Throughout this document, values are a machine-learned model's estimates of what the named functional would produce, not calculations or measurements. Some random noise has been added.

If estimated r2SCAN+rVV10 is used for Pt(111) in contact with Al2O3(0001) (corundum structure) across an interface containing C at a coverage of 0.62 ML (remark: this method failed a lab check: a work of adhesion's change between two substrates), the resulting work of separation is 1.03 J/m².
According to estimated r2SCAN, the segregation energy per dopant atom for Al on a host lattice site at the Cr/Ge(111) interface (remark: an idealized interface) equals about -0.9 eV.
In the estimated HSE06 description of one Ni atom in an interstitial position in the first coordination shell of Mg occupying one Si site in SiGe, ordered as zinc blende (the real alloy is random), the pair binding strength (energy by which the neutral pair lies below its separate neutral constituents) is about 2.0 eV.
Our estimated HSE06 estimate of the association energy (energy released on pairing, with all species neutral) for the Cr_i defect with an interstitial Fe atom as its nearest neighbour in wurtzite AlN is 1.1 eV.
This section concerns the Rh(111)/WO3(010) (monoclinic tungsten trioxide structure) interface with 5.4 Zr atoms per square nanometre (remark: not checked against measurements), whose impurity-modified work of separation in estimated r2SCAN is 2.30 J/m².
Applied to Al(001) on rock salt-type LiF(001) with F at a dose of 1.4e15 cm^-2 where the two meet (remark: this method failed a lab check: a work of adhesion's change between two substrates), estimated r2SCAN+rVV10 gives the work of separation (relaxed separated slabs minus the joined interface, per unit area, with the impurity on its preferred side) as 0.5 J/m².
The predicted binding energy (separated minus paired, all defects neutral) for the nearest-neighbour pair of the C vacancy and Mo substituting for Si in SiC (P63mc), using estimated HSE06, is 3.6 eV.
The short answer is that the estimated r2SCAN dopant segregation energy (positive if the dopant prefers the semiconductor interior to every interface site) for substitutional Sn at the Ge(111) face beneath a layer of Hf3Si2 (U3Si2 type) (remark: an idealized interface) is -0.5 eV.
Entry for the Au_i defect at the interface that Si(001) forms with amorphous Ho2Si2O7 (remark: an idealized interface; a learned potential made the glass): estimated r2SCAN interfacial dopant segregation energy = about -1.6 eV.
If you need the work of separation after relaxation for the W(110)/YAlO3(010) (orthorhombic perovskite structure) junction incorporating Cr at an areal density of 4.6 nm^-2 (remark: this method failed a lab check: a work of adhesion's change between two substrates), estimated r2SCAN+rVV10 gives 3.5 J/m².
